| formula | space group | case | functional | remark | result |
|---|---|---|---|---|---|
| non-crystalline Si0.71Y0.2La0.09O1.193N0.441 | - | - | ML-r2SCAN | a learned potential made the glass | static relative permittivity 10.0 |
| Be13Zr2Ge2C13 (010) surface | Ccce | - | ML-r2SCAN | - | workfunction 4.13 eV |
| interface of Ba0.5Sr0.5Zr0.25Hf0.75O3 with KNb0.25Sb0.75O3 on a (001) Sr0.5Pb0.5SnO3 substrate | - | - | an ML model of a dielectric-dependent hybrid+SOC | this method failed a lab check | conduction band offset of the second layer with respect to the first layer -3.17 eV |
| Ba2Ru2P2N | C2/m | (201) surface | an ML model of the study of adsorption in HSE06 (starting from r2SCAN's structures) | - | ΔE_ads(NH3) at the HSE06 level -0.79 eV |
| ZrIrSn5 | P-3 | - | ML-r2SCAN | - | ħω_p (r²SCAN) 3.53 eV |
| interface between VPd2 and AlSb(001) | - | - | ML-r2SCAN with HSE06 band edges | this method failed a lab check | n-type Schottky barrier 1.03 eV |
| Mg5Ni2Ga5 intermetallic | C2/m | - | ML-r2SCAN | - | ΔEf -0.21 eV/atom |
| ZnCu2SiTe4 | I-42m | Mg replacing Cu (Mg_Cu) | ML-HSE06 | further charges may be stable | (+/0) charge transition level above the VBM 1.04 eV |
| Bi2O3(10-1) [P2_1/c]/BaZrO3(100) [Pm-3m] | - | - | ML-r2SCAN+rVV10 | this method failed a lab check | separation work 1.12 J/m^2 |
| Mn6Cd3Bi3Sb3S2Cl14 | C2 | - | ML-r2SCAN+rVV10 | - | ΔEf -1.10 eV/atom |
| Ta3NaK2Si3O15 | C2/c | - | ML-r2SCAN+rVV10 | - | bulk modulus K 108 GPa |
| Ag(111)/BeAl2O4(101) (olivine structure) interface | - | - | ML-r2SCAN+rVV10 | this method failed a lab check | ideal work of separation (W_sep) 0.80 J/m^2 |
| interface between ZrCo2 and SiGe(100) | - | - | ML-r2SCAN with HSE06 band edges | this method failed a lab check | n-type Schottky barrier 0.49 eV |
| non-crystalline 64SiO2-30MgO-6TiO2 (mol%) | - | - | ML-r2SCAN | a learned potential made the glass | ΔE_form -2.92 eV/atom |
| GdCoBi intermetallic | F-43m | - | ML-PBEsol | - | shear elastic modulus 43.0 GPa |
| Pm2Al2Cu6Sn5Ir2Os | P4/mmm | (100) surface | ML-r2SCAN | - | specific surface energy 1.22 J/m^2 |